{"formula": "monolayer MoSi2N4 on Ir(111)", "xc": "ML-r2SCAN+rVV10", "unrelaxed W_sep [J/m^2]": 0.50}
{"formula": "monolayer GaSe on ZrSiSe", "xc": "ML-r2SCAN+rVV10", "unrelaxed W_sep [J/m^2]": 0.26}
{"formula": "monolayer WSSe (Se side down) on Co(0001)", "xc": "ML-r2SCAN+rVV10", "unrelaxed W_sep [J/m^2]": 0.94}
{"formula": "Ni(111)–α-In₂Se₃ monolayer (octahedral In down) interface", "xc": "ML-r2SCAN+rVV10", "unrelaxed W_sep [J/m^2]": 1.91}
{"formula": "Mo(100)–PtS₂ monolayer interface", "xc": "ML-r2SCAN+rVV10", "unrelaxed W_sep [J/m^2]": 4.59}
{"formula": "Cu(100)–WSi₂N₄ monolayer interface", "xc": "ML-r2SCAN+rVV10", "unrelaxed W_sep [J/m^2]": 0.48}
{"formula": "Sc(101̄0)–HfSe₂ monolayer interface", "xc": "ML-r2SCAN+rVV10", "unrelaxed W_sep [J/m^2]": 2.23}
{"formula": "monolayer Bi2Se3 on Mg(10-10)", "xc": "ML-r2SCAN+rVV10", "unrelaxed W_sep [J/m^2]": 1.86}
{"formula": "PtTe₂–Bi₂Te₃ monolayer interface", "xc": "ML-r2SCAN+rVV10", "unrelaxed W_sep [J/m^2]": 0.28}
{"formula": "TiC(100)–WSi₂N₄ monolayer interface", "xc": "ML-r2SCAN+rVV10", "unrelaxed W_sep [J/m^2]": 0.40}
{"formula": "Ni(111)–PdS₂ monolayer interface", "xc": "ML-r2SCAN+rVV10", "unrelaxed W_sep [J/m^2]": 2.01}
{"formula": "Pb(111)–PtTe₂ monolayer interface", "xc": "ML-r2SCAN+rVV10", "unrelaxed W_sep [J/m^2]": 0.53}
{"formula": "Al(111)–TiS₃ monolayer interface", "xc": "ML-r2SCAN+rVV10", "unrelaxed W_sep [J/m^2]": 1.41}
{"formula": "RuAl(110)–WSSe monolayer (S side down) interface", "xc": "ML-r2SCAN+rVV10", "unrelaxed W_sep [J/m^2]": 1.39}
{"formula": "monolayer PdSe2 on Re(0001)", "xc": "ML-r2SCAN+rVV10", "unrelaxed W_sep [J/m^2]": 4.02}
{"formula": "Sb(011̄2)–h-BN monolayer interface", "xc": "ML-r2SCAN+rVV10", "unrelaxed W_sep [J/m^2]": 0.29}
{"formula": "Ru(0001)–TiS₃ monolayer interface", "xc": "ML-r2SCAN+rVV10", "unrelaxed W_sep [J/m^2]": 3.02}
{"formula": "NiSi₂(111)–HfSe₂ monolayer interface", "xc": "ML-r2SCAN+rVV10", "unrelaxed W_sep [J/m^2]": 0.58}
{"formula": "monolayer BiOCl on NiTe2", "xc": "ML-r2SCAN+rVV10", "unrelaxed W_sep [J/m^2]": 0.23}
{"formula": "Zr(0001)–MoSe₂ monolayer interface", "xc": "ML-r2SCAN+rVV10", "unrelaxed W_sep [J/m^2]": 2.21}
{"formula": "graphite–GaS monolayer interface", "xc": "ML-r2SCAN+rVV10", "unrelaxed W_sep [J/m^2]": 0.28}
{"formula": "Nb(100)–arsenene monolayer interface", "xc": "ML-r2SCAN+rVV10", "unrelaxed W_sep [J/m^2]": 5.49}
{"formula": "W(110)–PbI₂ monolayer interface", "xc": "ML-r2SCAN+rVV10", "unrelaxed W_sep [J/m^2]": 2.02}
{"formula": "monolayer WS2 on Cu(111)", "xc": "ML-r2SCAN+rVV10", "unrelaxed W_sep [J/m^2]": 0.83}
{"formula": "As(011̄2)–HfS₂ monolayer interface", "xc": "ML-r2SCAN+rVV10", "unrelaxed W_sep [J/m^2]": 0.34}
{"formula": "Al(110)–MoSSe monolayer (S side down) interface", "xc": "ML-r2SCAN+rVV10", "unrelaxed W_sep [J/m^2]": 0.75}
{"formula": "Zn(0001)–PbI₂ monolayer interface", "xc": "ML-r2SCAN+rVV10", "unrelaxed W_sep [J/m^2]": 0.26}
{"formula": "Ru(101̄1)–InSe monolayer interface", "xc": "ML-r2SCAN+rVV10", "unrelaxed W_sep [J/m^2]": 3.56}
{"formula": "NbS₂–GaSe monolayer interface", "xc": "ML-r2SCAN+rVV10", "unrelaxed W_sep [J/m^2]": 0.27}
{"formula": "Co(0001)–α-In₂Se₃ monolayer (octahedral In down) interface", "xc": "ML-r2SCAN+rVV10", "unrelaxed W_sep [J/m^2]": 2.21}
{"formula": "monolayer BiOI on Au(111)", "xc": "ML-r2SCAN+rVV10", "unrelaxed W_sep [J/m^2]": 0.43}
{"formula": "monolayer ZrS3 on graphite", "xc": "ML-r2SCAN+rVV10", "unrelaxed W_sep [J/m^2]": 0.32}